Neural-network predictions (not calculations):

compound; symmetry; functional; result
BiMoO4; C2/c; ML-r²SCAN+rVV10; net magnetization 0.095 Bohr magnetons per atom
PuZnCdSO8; P-1; ML-r²SCAN; sub-bandgap reflectance 0.106
Nb8Ag; I4/mmm; ML-r²SCAN; Young's modulus (Y) 113 GPa
NiGeBi4; P21/c; ML-r²SCAN; cohesive energy 2.90 eV per atom
Ac2PdTaO6; Fm-3m; ML-r²SCAN; density of states at the Fermi level with spin-orbit coupling 0.200 per eV per atom
YCuI; Cmcm; ML-r²SCAN; density of states at the Fermi level with spin-orbit coupling 0.455 per eV per atom
LaCoGa4; Cmcm; ML-r²SCAN; imaginary part of the dielectric constant due to interband transitions at 1 eV 42.4
CuGeAs2; I-42d; ML-r²SCAN; wavelength at the reflectance minimum 581 nm
ordered Fr2Mg0.75Cd0.25FeOF5; Ima2; ML-r²SCAN shifted to the HSE06 gap; index of refraction for c-polarized light (589 nm) 1.66
CrSn2BiI2F5; I-4m2; ML-r²SCAN+rVV10; μ_0M_s 0.195 T
Sc6PtMo2; Cmmm; ML-r²SCAN; product of resistivity and mean free path 21.1 ×10⁻¹⁶ Ω m²
Gd2H2IBr3; P3m1; ML-r²SCAN+rVV10 shifted to the HSE06 gap; α_direct at λ = 589 nm 0.0 per μm